Estimates from a network trained on simulations for materials that may not exist.

compound & space group & functional & remark & minimum phonon thermal conductivity [W m-1 K-1] \\
\hline
Ca4InN (calcium indium nitride) & Cmcm & ML-r²SCAN+rVV10 & probably metallic, and in good metals electrons carry most of the heat & 0.703 \\